Estimated by a model fitted to DFT

1. rock-salt HgPo(110)/tetragonal Ni$_3$P(110): estimated r2SCAN+rVV10 work of separation per unit area 1.74 J m-2
2. orthorhombic Zr$_3$AlN(001)/tetragonal InGaAs$_2$(112) [zincblende (110)]: estimated r2SCAN+rVV10 (remark: this method failed a lab check: work of separation) work of separation per unit area 2.03 J m-2
3. bcc W(110)/tetragonal MnF$_2$(100): estimated r2SCAN+rVV10 (remark: this method failed a lab check: work of separation) work of separation per unit area 1.54 J m-2
4. hexagonal NiAs(10$\bar{1}$0)/D0a TaNi$_3$(100): estimated r2SCAN+rVV10 work of separation per unit area 3.15 J m-2
5. P42/nmc HfO2(001) on F-43m LiZnN(100): estimated r2SCAN+rVV10 work of separation per unit area 0.92 J m-2
6. cubic PtAl(111)/hexagonal Hf$_3$Al$_3$C$_5$(0001): estimated r2SCAN+rVV10 work of separation per unit area 3.61 J m-2
7. hexagonal Sr(10$\bar{1}$0)/tetragonal TiAlN$_2$(110) [rock salt (100)]: estimated r2SCAN+rVV10 work of separation per unit area 0.65 J m-2
8. SrMoO$_4$(112) (scheelite type) with an Au(001) overlayer: estimated r2SCAN+rVV10 (remark: this method failed a lab check: a work of adhesion's change between two substrates) interface separation energy 0.62 J m-2
9. Pnma PdGe(101) on Pmmn Cu3Sn(021): estimated r2SCAN+rVV10 work of separation per unit area 2.26 J m-2
10. hexagonal ScTe(10$\bar{1}$0)/hexagonal Hf$_5$Ge$_3$(0001): estimated r2SCAN+rVV10 work of separation per unit area 1.43 J m-2
11. hexagonal MnSb(10$\bar{1}$0)/cubic PbTiO$_3$(110): estimated r2SCAN+rVV10 (remark: this method failed a lab check: work of separation) work of separation per unit area 1.37 J m-2
12. rhombohedral Ti$_5$Al$_2$C$_3$(0001)/rhombohedral ZnTiO$_3$(0001): estimated r2SCAN+rVV10 (remark: this method failed a lab check: work of separation) work of separation per unit area 3.29 J m-2
13. fcc Au(111)/orthorhombic PdP$_2$O$_6$(010): estimated r2SCAN+rVV10 (remark: this method failed a lab check: work of separation) work of separation per unit area 0.46 J m-2
14. B$_{27}$-TiB(001)/rhombohedral HgIn(01$\bar{1}$2): estimated r2SCAN+rVV10 work of separation per unit area 2.47 J m-2
15. C15 YRh$_2$(110)/NaTl-type LiGa(110): estimated r2SCAN+rVV10 work of separation per unit area 2.75 J m-2
16. Si$_3$N$_4$(0001) (α-silicon nitride structure) with a Pd(001) overlayer: estimated r2SCAN+rVV10 (remark: this method failed its lab check) interface separation energy 2.14 J m-2